Machine-learning estimates for possibly hypothetical materials (not simulated directly):

crystal & symmetry & system & functional & remark & result \\
\hline
Ce₄Si₃IrO₁₄ & R3m, rhombohedral & - & ML-r²SCAN+U & - & enthalpy of formation -3.24 eV/atom \\
Ba4NiScOsTiO12 & P63mc & - & ML-r²SCAN+U+rVV10 & - & predicted E_g 0.36 eV \\
amorphous Zn65Ag24Si11 oxide & - & - & ML-r²SCAN+rVV10 & a learned potential made the glass & mass density ρ_m 5.69 g/cm³ \\
interface of AgNbO₃ with BaTiₓGe₁₋ₓO₃ (x = 0.25) (substrate: LaInO₃(001)) & - & - & an ML model of a dielectric-dependent hybrid with spin–orbit coupling & this method failed a lab check & valence band discontinuity ΔE_v (positive if higher in AgNbO₃) 0.46 eV \\
Sc₄Zn₃₂Ni₄TePd₄ & C2/c, monoclinic & - & ML-r2SCAN meta-GGA & - & plasma energy ħω_p 3.15 eV \\
Ir(001)/SiC(101̄0) (4H type) stack & - & - & ML-r²SCAN+rVV10 with HSE06 band edges & - & electron injection barrier 1.91 eV \\
ZrAs on Si(111), with interfacial Mg & - & - & ML-r²SCAN with HSE06 band edges & this method failed a lab check & electron injection barrier 0.33 eV \\
LuSi₃ on amorphous Al₂O₃ & - & - & ML-r2SCAN meta-GGA & a learned potential made the glass & unrelaxed work of separation 1.69 J m-2 \\
AgAlTeSe & Cc, monoclinic & - & ML-r2SCAN meta-GGA & without LO-TO splitting & top zone-centre optical mode 348 1/cm \\
C-type FeP₃O₉ & - & (100) surface, from the bulk band edges & ML-HSE06 hybrid DFT & - & ionisation energy 10.20 eV \\
amorphous Si76Ti13Al11 oxynitride with 31% N & - & - & ML-HSE06 hybrid DFT & a learned potential made the glass & predicted E_gap (incl. tail states) 3.18 eV \\
InS & I4/mmm, tetragonal & lithium at an interstitial site & an ML model of the study of a defect (r²SCAN, against HSE06's band edges) & further charges may be stable & E_f(defect) at E_F = (E_V + E_C)/2 for the most favorable chemical potentials 0.83 eV \\
Cs₂InAlSe₄ & C2/c, monoclinic & (111) surface, from the bulk band edges & ML-HSE06 hybrid DFT & - & ionisation energy 4.90 eV \\
La₄Ti₉In₃Pt₂ & Cmmm, orthorhombic & - & ML-r2SCAN meta-GGA & - & predicted E_g 0.00 eV \\
BaCo₂C₂ & P4/mbm, tetragonal & (110) surface & ML-r2SCAN meta-GGA & - & E_vac − E_F 2.08 eV \\
Bi6O5F8 & P1 & - & ML-HSE06 hybrid DFT & - & predicted E_g 4.69 eV \\
KDy(CO₃)₂ & C2/c, monoclinic & - & ML-HSE06 hybrid DFT & - & electronic contribution to the dielectric constant 2.59 \\
BaLaNbO₅ & P6₃/mmc, hexagonal & - & ML-r2SCAN meta-GGA & - & rigidity modulus 37.9 GPa \\
interface of BaₓPb₁₋ₓZrO₃ (x = 0.5) with SrSnO₃ (substrate: SrTiO₃(001)) & - & - & an ML model of a dielectric-dependent hybrid with spin–orbit coupling & this method failed a lab check & valence band discontinuity ΔE_v (positive if higher in Ba₀.₅Pb₀.₅ZrO₃) 1.46 eV \\
NaP₇ & I4₁/acd, tetragonal & - & ML-r2SCAN meta-GGA & - & bulk modulus B 19.2 GPa \\
Zr₃Ag₂Al & P4/mmm, tetragonal & - & ML-r2SCAN meta-GGA & - & bulk modulus B 111 GPa \\
ZnBeSe₂ & I4̄2d, tetragonal & substitutional hafnium impurity at the zinc site, growth conditions giving the lowest defect formation energy & ML-r²SCAN with HSE06 band edges & further charges may be stable & defect formation enthalpy with the Fermi energy at midgap 2.53 eV \\
La₃KO₅ & C2/m, monoclinic & - & ML-r2SCAN meta-GGA & - & enthalpy of formation -3.29 eV/atom \\
KGa₃(110) (I4̄m2)/In₂Ge₂O₇(010) (C2/m) heterojunction & - & - & ML-r²SCAN+rVV10 with HSE06 band edges & - & valence band discontinuity ΔE_v (positive if higher in KGa₃) 3.78 eV \\
ZnBeTe2 & P-4m2 & - & ML-HSE06 hybrid DFT & - & electronic contribution to the dielectric constant 7.09 \\
SrCaNi4Si2 & P-6m2 & - & ML-PBEsol with spin–orbit coupling & - & ρ(300 K) 10.8 micro-ohm cm \\
Tm₂MgSe₄ & Fd3̄m, cubic & - & ML-r²SCAN+U and HSE06 & - & static k value 11.9 \\
DyAsO4 & P-1 & - & ML-HSE06 hybrid DFT & 4f levels left out & predicted E_g 5.78 eV \\
Bi₃Sb₃Te₅S₅ & Cmmm, orthorhombic & - & ML-r2SCAN meta-GGA & - & predicted E_g 0.04 eV \\
ReCuAu & Pnma & (210) surface & ML-RPBE & - & RPBE adsorption energy of C 2.38 eV \\
Na₄Ca₂Tl₂BH₃N₆ & P1̄, triclinic & substitutional iron impurity at the calcium site & ML-r²SCAN with HSE06 band edges & further charges may be stable & transition level ε(0/1−) measured from the VBM 1.97 eV \\
Mg₂PdGa₂ & C2/c, monoclinic & - & ML-r2SCAN meta-GGA & - & predicted E_g 0.00 eV \\